Machine-learning estimates, not calculations

1. zinc telluride (ZnTe), Al$_{\mathrm{i}}$ diffusion, +1 charge state: surrogate r2SCAN meta-GGA migration barrier 0.99 eV
2. molybdenite (molybdenum disulfide) in P6$_3$/mmc, F replacing S paired with C replacing Mo (FS–CMo): ML-estimated HSE06 hybrid DFT binding energy (positive if they attract) (C_Mo(-1) + F_S(0) → C_Mo–F_S(-1)) 1.47 eV
3. cubic indium oxide, interstitial Li atom paired with C replacing O (Li$_{\mathrm{i}}$–C$_{\mathrm{O}}$): surrogate HSE06 hybrid DFT (remark: shallow levels aren't counted) transition level above valence band (+5/+3) 1.87 eV
4. baddeleyite-type hafnium oxide, interstitial Ni atom paired with Ta replacing Hf (Ni$_{\mathrm{i}}$–Ta$_{\mathrm{Hf}}$): ML-HSE06 hybrid DFT (remark: shallow levels aren't counted) transition level above valence band (-1/-2) 5.49 eV
5. α-alumina in R$\bar{3}$c, interstitial vanadium atom paired with Cl replacing O: estimated HSE06 hybrid DFT (remark: shallow levels aren't counted) transition level above valence band (-1/-2) 7.95 eV
6. silicon (Si), Re substitutional paired with an Au substitutional (ReSi–AuSi): ML-predicted HSE06 hybrid DFT binding energy (positive if they attract) (Fermi level at the conduction band's bottom) 1.85 eV
7. gallium phosphide (GaP), Zn replacing Ga paired with As replacing P (ZnGa–AsP): estimated HSE06 hybrid DFT (remark: shallow levels aren't counted) transition level above valence band (0/-1) 0.12 eV
8. diamond-cubic Ge in Fd-3m, vacancy of Ge next to interstitial Mn: ML-predicted HSE06 hybrid DFT (remark: shallow levels aren't counted) transition level above valence band (-1/-2) 0.66 eV
9. aluminum nitride (AlN), Mo replacing Al paired with B replacing Al (MoAl–BAl): surrogate HSE06 hybrid DFT (remark: shallow levels aren't counted) transition level above valence band (-1/-2) 5.42 eV
10. alpha-quartz GeO2 in P3121, F on O's site next to interstitial Be: estimated HSE06 hybrid DFT (remark: shallow levels aren't counted) transition level above valence band (+3/+1) 2.25 eV
11. zinc selenide (ZnSe), Sn$_{\mathrm{i}}$ diffusion, +1 charge state: ML-r2SCAN meta-GGA migration barrier 0.77 eV
12. magnesium oxide (MgO), Nb replacing Mg paired with Ba replacing Mg (NbMg–BaMg): ML-HSE06 hybrid DFT binding energy (positive if they attract) (between neutral defects) 0.19 eV
13. 4H-silicon carbide, C-site vacancy paired with Cl replacing Si (VC–ClSi): ML-predicted HSE06 hybrid DFT (remark: shallow levels aren't counted) transition level above valence band (+1/0) 1.87 eV
14. InGaZnO4 in P2/m, As on O's site next to Re on In's site, an ordered alloy: ML-HSE06 hybrid DFT binding energy (positive if they attract) (As_O(0) + Re_In(+2) → As_O–Re_In(+2)) 1.42 eV
15. aluminum arsenide (AlAs), Co$_{\mathrm{i}}$ diffusion, +3 charge state: ML-predicted r2SCAN meta-GGA migration barrier 1.28 eV
16. zinc blende Si$_{0.5}$Ge$_{0.5}$, interstitial Na atom paired with Be replacing Si (Na$_{\mathrm{i}}$–Be$_{\mathrm{Si}}$), an ordered alloy: ML-predicted HSE06 hybrid DFT binding energy (positive if they attract) (Be_Si(-2) + Na_i(+1) → Be_Si–Na_i(-1)) 0.81 eV
17. indium phosphide (InP), Ga replacing P paired with B replacing In (GaP–BIn): ML-estimated HSE06 hybrid DFT (remark: shallow levels aren't counted) transition level above valence band (+1/0) 0.61 eV
18. tetragonal strontium titanate, interstitial Na atom paired with an interstitial Mn atom (Na$_{\mathrm{i}}$–Mn$_{\mathrm{i}}$): ML-HSE06 hybrid DFT (remark: shallow levels aren't counted) transition level above valence band (+2/+1) 2.72 eV
19. ordered Hf$_{0.5}$Zr$_{0.5}$O$_2$ in Pc, interstitial Mn atom paired with Ti replacing Hf (Mn$_{\mathrm{i}}$–Ti$_{\mathrm{Hf}}$), an ordered alloy: estimated HSE06 hybrid DFT binding energy (positive if they attract) (Ti_Hf(0) + Mn_i(+5) → Ti_Hf–Mn_i(+5)) 1.02 eV
20. monoclinic gallium oxide, W replacing Ga paired with Si replacing Ga (WGa–SiGa): estimated HSE06 hybrid DFT binding energy (positive if they attract) (Fermi level at the host's own trapped hole's level) -0.83 eV
21. ZrO2 in P21/c, Sn migration by the interstitial mechanism, monoclinic, charge +2: estimated HSE06 hybrid DFT migration barrier 2.36 eV
22. cubic yttrium oxide, interstitial Fe atom paired with F replacing O (Fe$_{\mathrm{i}}$–F$_{\mathrm{O}}$): ML-predicted HSE06 hybrid DFT (remark: shallow levels aren't counted) transition level above valence band (+2/+1) 3.32 eV
23. gallium nitride (GaN), interstitial N paired with Sc replacing Ga (N$_{\mathrm{i}}$–Sc$_{\mathrm{Ga}}$): ML-HSE06 hybrid DFT binding energy (positive if they attract) (Sc_Ga(0) + N_i(+2) → Sc_Ga–N_i(+2)) 0.28 eV
24. cubic diamond (carbon), interstitial Ni atom paired with a B substitutional (Ni$_{\mathrm{i}}$–B$_{\mathrm{C}}$): ML-HSE06 hybrid DFT binding energy (positive if they attract) (B_C(-1) + Ni_i(+1) → B_C–Ni_i(0)) 1.58 eV
25. titanium nitride (TiN), Ti-vacancy-assisted migration of Ti-site Sb: ML-r2SCAN meta-GGA migration barrier 3.86 eV
26. 2H-tungsten disulfide in P6$_3$/mmc, interstitial Fe atom paired with Be replacing W (Fe$_{\mathrm{i}}$–Be$_{\mathrm{W}}$): surrogate HSE06 hybrid DFT binding energy (positive if they attract) (Fermi level at the valence band's top) 1.89 eV
27. cubic scandium oxide, O-site vacancy paired with Lu replacing Sc (VO–LuSc): estimated HSE06 hybrid DFT (remark: shallow levels aren't counted) transition level below conduction band (0/-1) 0.32 eV
28. wurtzite ZnO in P63mc, Cu on Zn's site next to interstitial F: surrogate HSE06 hybrid DFT binding energy (positive if they attract) (Fermi level at the conduction band's bottom) 0.2 eV
29. rhombohedral yttrium oxyfluoride, Be$_{\mathrm{i}}$ diffusion, +2 charge state: surrogate r2SCAN meta-GGA migration barrier 0.99 eV
30. zinc-blende GaSb in F-43m, Ga on Sb's site next to N on Sb's site: ML-estimated HSE06 hybrid DFT binding energy (positive if they attract) (between neutral defects) 0.24 eV
31. A-type lanthanum oxide, K replacing La paired with Ga replacing La (KLa–GaLa): ML-HSE06 hybrid DFT (remark: shallow levels aren't counted) transition level above valence band (+1/0) 0.49 eV
32. rock salt titanium carbide, C-vacancy-assisted migration of C-site Sn: ML-predicted r2SCAN meta-GGA migration barrier 5.83 eV